{"formula": "Tl2MoO6", "sg": "P42/mnm", "case": "(101) surface", "xc": "ML-DFT-r2SCAN", "valence band maximum below the vacuum level [eV]": 7.0}
{"formula": "Mg2NiRhP2", "sg": "Ibam", "case": "migration of the Ni interstitial, path: the easiest", "xc": "ML-r2SCAN on a learned potential's paths", "barrier height for migration [eV]": 0.7}
{"formula": "Ga2AlP3", "sg": "Cc", "xc": "ML-DFT-HSE06", "electronic contribution to the dielectric constant": 8}
{"formula": "BiCuS2(001) [Pnma] covered by MgPSe3(0001) [R-3]", "xc": "ML-r2SCAN+rVV10 with HSE06 band edges", "valence-band offset (MgPSe3 minus BiCuS2) [eV]": -0.7}
{"formula": "Zn3Pt/a-Al2O3 interface, with 4.5 interfacial O atoms per nm²", "xc": "ML-DFT-r2SCAN", "remark": "a learned potential made the glass", "unrelaxed work of adhesion [J m-2]": 2.8}
{"formula": "P", "sg": "Cmce", "case": "single aluminum impurity atom", "xc": "ML-r2SCAN+rVV10", "E_sol relative to the pure solute element [eV]": 0.4}
{"formula": "amorphous N84Al16 oxide", "xc": "ML-r2SCAN+rVV10", "remark": "a learned potential made the glass", "formation energy [eV per atom]": -1.3}
{"formula": "Hf2SiO6", "sg": "C2/c", "case": "(100) surface, from the bulk band edges", "xc": "ML-DFT-r2SCAN", "valence band maximum below the vacuum level [eV]": 7.9}